Estimates for ideal, clean interfaces

According to ML-predicted r2SCAN+rVV10, the W (110) [Im-3m]/CsGeI3 (11-20) [R3m] interface (remark: this method failed a lab check: work of separation) has a W_sep of 1.4 J m-2.

At the ML-predicted r2SCAN+rVV10 level, the Zr (0001) [P6_3/mmc]/TmIn3 (110) [Pm-3m] interface shows a W_sep of 2.7 J m-2.

According to ML-predicted r2SCAN+rVV10, the Pt6Si5 (001) [P2_1/m]/W (100) [Im-3m] interface has a W_sep of 5 J m-2.

At the ML-predicted r2SCAN+rVV10 level, P63/mmc Nb2AlC(0001) on P3121 IrGe4(10-10) shows a W_sep of 4 J m-2.